# Estimates from a network trained on simulations for materials that may not exist (not calculations)

- ordered K₂AgSb₀.₄As₀.₆ in Ibam: ML-r2SCAN+rVV10 shear elastic modulus 11 GPa
- Ti₁₁SiO₂₄ in C2: ML-r2SCAN+U shear elastic modulus 69 GPa
- Ca5In6Sb4Au5 in Cmcm: ML-r²SCAN shear elastic modulus 27 GPa
- Hf₄Ge₂N₃ in P6₃/mmc: ML-r²SCAN shear elastic modulus 101 GPa
- Ti₃NiIr₂AuAl₂ in Amm2: ML-r²SCAN shear elastic modulus 84 GPa
- La₆PdGe₂ in P6̄2m: ML-r²SCAN shear elastic modulus 18 GPa
- Ba4P2Se in I-42d: ML-r2SCAN+rVV10 shear elastic modulus 21 GPa
- Ta6W5Sn2 in P21/c: ML-r²SCAN shear elastic modulus 81 GPa